Estimated by a model fitted to DFT

{"compound": "Fm3̄m Cu(100)/Pnma TiSi(001)", "method": "surrogate r2SCAN+rVV10", "separation work [J m⁻²]": 2.9}
{"compound": "P6̄m2 MoP(0001)/R3̄ MgTiO₃(011̄2)", "method": "surrogate r2SCAN+rVV10", "remark": "this method failed a lab check: work of separation", "separation work [J m⁻²]": 2.3}
{"compound": "P21/c Ca3WO6(001) on Fm-3m CrN(100)", "method": "surrogate r2SCAN+rVV10", "separation work [J m⁻²]": 2.03}
{"compound": "Fm3̄m VH₂(110)/Fm3̄m NaF(100)", "method": "surrogate r2SCAN+rVV10", "remark": "this method failed a lab check: work of separation", "separation work [J m⁻²]": 0.53}
{"compound": "P21/m Nb2Se3(10-1) on C2/c LaNbO4(110)", "method": "surrogate r2SCAN+rVV10", "remark": "this method failed a lab check: work of separation", "separation work [J m⁻²]": 0.67}
{"compound": "P4/nmm CuMnAs(100)/P6₃/mmc Ti₂AlC(0001)", "method": "surrogate r2SCAN+rVV10", "separation work [J m⁻²]": 3.59}
{"compound": "Zr(0001) deposited on Ti-terminated PbTiO₃(100)", "method": "surrogate r2SCAN+rVV10", "remark": "this method failed a lab check: a work of adhesion's change between two substrates", "ideal work of separation (W_sep) [J m⁻²]": 3.23}
{"compound": "Pmmn CuTe(001)/P4/mmm TaRu(110)", "method": "surrogate r2SCAN+rVV10", "separation work [J m⁻²]": 1.92}
{"compound": "C2/m Nb₂Se(001)/Pm3̄m VTc(100)", "method": "surrogate r2SCAN+rVV10", "separation work [J m⁻²]": 2.92}
{"compound": "R3̄m Bi(0001)/P6₃mc CdBr₂(0001) [4H polytype]", "method": "surrogate r2SCAN+rVV10", "remark": "this method failed a lab check: work of separation", "separation work [J m⁻²]": 0.23}
{"compound": "Pm3̄m ScRh₃(110)/Pnma SrTa₂O₆(100)", "method": "surrogate r2SCAN+rVV10", "remark": "this method failed a lab check: work of separation", "separation work [J m⁻²]": 1.81}
{"compound": "P3̄m1 Ge₂As₂Te₅(0001)/Cmc2₁ Ag₅SbS₄(110)", "method": "surrogate r2SCAN+rVV10", "separation work [J m⁻²]": 0.3}
{"compound": "P6/mmm SrPd5(0001) on Fm-3m Ni(111)", "method": "surrogate r2SCAN+rVV10", "separation work [J m⁻²]": 3.44}
{"compound": "Im3̄m Ta(110)/Fm3̄m Li₂S(110)", "method": "surrogate r2SCAN+rVV10", "remark": "this method failed a lab check: work of separation", "separation work [J m⁻²]": 1.38}
{"compound": "CuAu(101) deposited on baddeleyite-structured HfO₂(1̄11)", "method": "surrogate r2SCAN+rVV10", "remark": "this method failed a lab check: a work of adhesion's change between two substrates", "ideal work of separation (W_sep) [J m⁻²]": 0.86}
{"compound": "I4/mmm Mn₃Ga(001)/Cmcm Pd₃Te₂(010)", "method": "surrogate r2SCAN+rVV10", "separation work [J m⁻²]": 3.13}
{"compound": "P4₂/mnm RuO₂(101)/I4₁/a SrZnF₄(101)", "method": "surrogate r2SCAN+rVV10", "remark": "this method failed a lab check: work of separation", "separation work [J m⁻²]": 0.99}
{"compound": "RuAl(110) deposited on corundum-structured In₂O₃(011̄2)", "method": "surrogate r2SCAN+rVV10", "remark": "this method failed a lab check: a work of adhesion's change between two substrates", "ideal work of separation (W_sep) [J m⁻²]": 2.24}
{"compound": "Fm3̄m RbI(100)/Pnma CuSbS₂(100)", "method": "surrogate r2SCAN+rVV10", "separation work [J m⁻²]": 0.22}
{"compound": "W(110) deposited on MoC(101̄1)", "method": "surrogate r2SCAN+rVV10", "remark": "this method has passed no lab check, and failed one on pairs that react", "ideal work of separation (W_sep) [J m⁻²]": 4.77}
{"compound": "Fd3̄m HfMo₂(110)/Fd3̄m Bi₂Ru₂O₇(110)", "method": "surrogate r2SCAN+rVV10", "separation work [J m⁻²]": 4.97}
{"compound": "Zn(0001) deposited on TaN-terminated Ta₂N(101̄1)", "method": "surrogate r2SCAN+rVV10", "remark": "this method has passed no lab check, and failed one on pairs that react", "ideal work of separation (W_sep) [J m⁻²]": 2.01}
{"compound": "Pnma NdGaO₃(110)/I4̄2d CuGaS₂(103)", "method": "surrogate r2SCAN+rVV10", "separation work [J m⁻²]": 1.07}
{"compound": "P63/mmc Er(10-11) on Cmcm TaB(010)", "method": "surrogate r2SCAN+rVV10", "separation work [J m⁻²]": 3.97}
{"compound": "P6/mmm TiB₂(101̄2)/Pnma YCuS₂(100)", "method": "surrogate r2SCAN+rVV10", "remark": "this method failed a lab check: work of separation", "separation work [J m⁻²]": 2.15}
{"compound": "Pm-3m SrHg(110) on Immm K2PtS2(011)", "method": "surrogate r2SCAN+rVV10", "remark": "this method failed a lab check: work of separation", "separation work [J m⁻²]": 0.54}
{"compound": "Pm3̄m Sc₃InN(100)/P6₃/mmc Cd(101̄1)", "method": "surrogate r2SCAN+rVV10", "separation work [J m⁻²]": 1.96}
{"compound": "I-4 Zr3Te(110) on Fm-3m Na2Te(110)", "method": "surrogate r2SCAN+rVV10", "remark": "this method failed a lab check: work of separation", "separation work [J m⁻²]": 1.21}
{"compound": "P6̄m2 WN(101̄2)/Cmcm YSi(010)", "method": "surrogate r2SCAN+rVV10", "separation work [J m⁻²]": 2.9}
{"compound": "R3̄c Ni₃C(112̄3)/Pm3̄m RuAl(100)", "method": "surrogate r2SCAN+rVV10", "separation work [J m⁻²]": 4.83}
{"compound": "P6₃/mmc Zn(0001)/P3̄m1 MgBe₂N₂(0001)", "method": "surrogate r2SCAN+rVV10", "remark": "this method failed a lab check: work of separation", "separation work [J m⁻²]": 0.63}
{"compound": "P63/mmc Cd(10-11) on Pm-3m BaZrO3(100)", "method": "surrogate r2SCAN+rVV10", "remark": "this method failed a lab check: work of separation", "separation work [J m⁻²]": 0.74}